At the ML-DFT-r2SCAN level, trigonal La$_{18}$Al$_{3}$Co$_{6}$Ru$_{8}$W$_{2}$ (P3m1) shows a transverse sound speed of 1.67 km/s.
According to ML-r²SCAN+U, monoclinic MnBO$_{3}$ (C2/c) has a transverse sound speed of 4.38 km/s.
At the ML-DFT-r2SCAN level, ZrPd2P2 (P-3m1) shows a transverse sound speed of 2.53 km/s.
At the ML-DFT-r2SCAN level, cubic SrLa$_{2}$In$_{3}$AgRh$_{2}$ (F$\bar{4}$3m) shows a transverse sound speed of 1.62 km/s.
At the ML-DFT-r2SCAN level, rhombohedral CaTiPd$_{2}$Ga$_{2}$ (R3) shows a transverse sound speed of 2.05 km/s.
At the ML-DFT-r2SCAN level, HoNiMo5AsP6 (P63/mmc) shows a transverse sound speed of 3.74 km/s.
At the ML-DFT-r2SCAN level, Zr6Co7Cu2Si7Pd2 (P1) shows a transverse sound speed of 3.63 km/s.
According to ML-r²SCAN+rVV10, monoclinic B$_{2}$O$_{2}$S (Cc) has a transverse sound speed of 3.15 km/s.
According to ML-DFT-r2SCAN, monoclinic Ca$_{2}$Bi$_{2}$O$_{5}$ (P2$_{1}$/c) has a transverse sound speed of 2.18 km/s.
According to ML-DFT-r2SCAN, tetragonal Sr$_{2}$Pd$_{3}$PtAl$_{4}$ (P$\bar{4}$m2) has a transverse sound speed of 1.80 km/s.
According to ML-DFT-r2SCAN, trigonal ZnPtCl$_{6}$ (P$\bar{3}$1c) has a transverse sound speed of 1.65 km/s.
According to ML-r²SCAN+U, orthorhombic ZnFeScO$_{4}$ (Imma) has a transverse sound speed of 3.92 km/s.
At the ML-DFT-r2SCAN level, monoclinic LiDy$_{2}$NbO$_{6}$ (P2$_{1}$/c) shows a transverse sound speed of 2.99 km/s.
At the ML-DFT-r2SCAN level, Cs3OsO6 (P63/mmc) shows a transverse sound speed of 1.43 km/s.
At the ML-DFT-r2SCAN level, monoclinic Ag$_{2}$Ga$_{2}$TeS$_{3}$ (C2) shows a transverse sound speed of 1.88 km/s.
At the ML-DFT-r2SCAN level, tetragonal GaTiCo$_{4}$Al$_{2}$ (P4/mmm) shows a transverse sound speed of 4.10 km/s.